{"formula": "In0.0625Al0.6875Ga0.25As0.75Sb0.25/In0.3125Al0.6875As0.5Sb0.5 heterojunction (substrate: GaSb(001))", "xc": "ML-HSE06+SOC", "remark": "this method failed a lab check", "conduction band step from the first layer to the second layer [eV]": 0.19}